Estimated by a model fitted to DFT

A complex of yttrium substituting for hafnium and interstitial nitrogen in monoclinic HfO2 was studied in ML-HSE06 (remark: shallow levels aren't counted), where its ε(-1/-2) referenced to the valence band edge equals 2.86 eV.